According to ML-r2SCAN meta-GGA, orthorhombic Y2MgGa3 in Fmmm has an ωp of 3.55 eV. According to ML-r2SCAN+D3, melt-quenched amorphous Te88Sb8Si4 (remark: a learned potential made the glass) has a predicted E_gap (excl. tail states) of 0.87 eV. According to ML-r2SCAN meta-GGA, tetragonal SrMg6MnIn3Ga in P4/mmm has a shear modulus μ of 27.3 GPa. According to ML-r2SCAN+rVV10 with HSE06 band edges, a P-1 In4Sn3O12 (001)/R-3m Sr3P2O8 (01-12) junction has a barrier height for holes going from In4Sn3O12 to Sr3P2O8 of -0.03 eV. At the ML-r2SCAN with HSE06 band edges level, Zr5Ge3/GaN (000-1) (remark: this method failed a lab check) shows a ΦBn of 0.90 eV. At the ML-r2SCAN+rVV10 with HSE06 band edges level, Au (111)/KBr (110) (rock salt structure) shows a ΦBn of 3.06 eV. At the ML-r2SCAN+rVV10 level, a (20-25) slab of rhombohedral Mg5P2Te2 in R-3m shows a VBM depth below vacuum of 4.66 eV. According to ML-HSE06 hybrid DFT, an I-on-Te substitution in orthorhombic AuAlTe2 in Ibam (remark: further charges may be stable) has a trap level Et − Ev (+1/0) of 1.34 eV. According to ML-HSE06 hybrid DFT, tetragonal Mg2Mn5Ga5Co3S5 in P4mm has a predicted E_gap of 0.00 eV. At the ML-r2SCAN meta-GGA level, a neutral vacant Ga site in cubic Ga2Ir2O7 in Fd-3m (Ga-rich) shows a defect formation energy of 4.69 eV. At the ML-r2SCAN meta-GGA level, Y3Au2/Ga2AsP (001) shows a specific interface energy γi of -1.45 J m-2. At the ML model of the study of a defect (r2SCAN+rVV10, against HSE06's band edges) level, a H interstitial in rhombohedral As2Te3 in R-3m (remark: further charges may be stable) shows a defect formation energy at mid-gap under the most favorable growth conditions of 1.48 eV.